Estimates for ideal, clean interfaces

ML-estimated r²SCAN+rVV10 gives orthorhombic Ti6Ge5(011) covered by orthorhombic ScSi(010) a separation work of 2.18 J/m². ML-estimated r²SCAN+rVV10 gives Ga(010)/CeO2(111) (remark: this method failed a lab check: a work of adhesion's change between two substrates) an ideal work of separation (W_sep) of 1.62 J/m². ML-estimated r²SCAN+rVV10 predicts that cubic YB6(110) covered by orthorhombic YSi(010) has a separation work of 2.98 J/m². ML-estimated r²SCAN+rVV10 predicts that cubic TiN(100) covered by cubic Th(110) has a separation work of 1.69 J/m². ML-estimated r²SCAN+rVV10 predicts that Ir(001)/baddeleyite-type HfO2(111) (remark: this method failed a lab check: a work of adhesion's change between two substrates) has an ideal work of separation (W_sep) of 1.55 J/m². ML-estimated r²SCAN+rVV10 gives P-3m1 La2O2S(01-11) on R-3 CaSnO3(01-12) a separation work of 1.18 J/m². ML-estimated r²SCAN+rVV10 gives cubic LuIr2(100) covered by tetragonal In(001) a separation work of 2.7 J/m². ML-estimated r²SCAN+rVV10 gives tetragonal CdZnTe2(001) [zincblende (100)] covered by tetragonal MnGa(001) (remark: this method failed a lab check: work of separation) a separation work of 1.7 J/m². ML-estimated r²SCAN+rVV10 gives P42/mnm CoGa3(111) on P63/mmc Zr2InN(0001) a separation work of 3.65 J/m². ML-estimated r²SCAN+rVV10 gives cubic Rh(110) covered by hexagonal NbAu2(11-20) a separation work of 4.6 J/m². ML-estimated r²SCAN+rVV10 predicts that cubic YNiSb(110) covered by cubic YPt2(110) (remark: this method failed a lab check: work of separation) has a separation work of 2.61 J/m². ML-estimated r²SCAN+rVV10 predicts that hexagonal WN(10-12) covered by cubic HfC(100) has a separation work of 3.34 J/m².